These calculated values have been blurred a little, so none is exact.

For reference, the approximate HSE metastable transition level ε(+4/+5) measured down from the CBM for Ti_Ga–C_O in β-gallia (remark: the host may rearrange around C_O–Ti_Ga(+5); C_O–Ti_Ga(+5) may not be converged) is 1.7 eV.
The approximate HSE value of the metastable transition level ε(+4/+5) measured down from the CBM for Ca on Y's site next to N on O's site in cubic Y2O3 (Ia-3) (remark: the host may rearrange around Ca_Y–N_O(+5); Ca_Y–N_O(+5) may not be converged) is about 5.03 eV.
Q: What is the approximate HSE transition level ε(−2/+1) measured down from the CBM for V_In–F_O in bixbyite indium sesquioxide (remark: the host may rearrange around F_O–v_In(+1))? A: about 1.29 eV.
Turning to the Sc5Pb3/AlN(000-1) interface (remark: this method failed its lab check), the approximate r²SCAN with HSE06 band edges Schottky barrier to the conduction band amounts to 2.02 eV.
For reference, the approximate r²SCAN GB segregation free energy for silver containing dissolved hafnium at 800 kelvin is about -0.1 eV.
Based on approximate PBE0, the pair binding energy for N_O[+1] + Sc_Hf[−1] ⇌ (N_O-Sc_Hf)[0] (energy released on pairing) for Sc_Hf–N_O in ordered Hf0.5Zr0.5O2 (Pc, an ordered alloy) is estimated at 0.26 eV.
Using approximate r²SCAN, we find that the energy to transfer the dopant from the In0.5Al0.5P interior to the interface for Sc in place of Al, Ga or In at the interface of In0.5Al0.5P on In0.5Ga0.5P(001) (1.55×10¹⁴ per cm²) is about -0.04 eV.
